Machine-learning estimates, not calculations

Within estimated r2SCAN+rVV10, Ag (111) [Fm-3m] covered by V3Sn (110) [Pm-3n] is found to have a work of separation of 2.83 J/m².

P4/nmm InBi(001) on P-3m1 SiTe2(0001) was studied in estimated r2SCAN+rVV10, where its work of separation equals 0.35 J/m².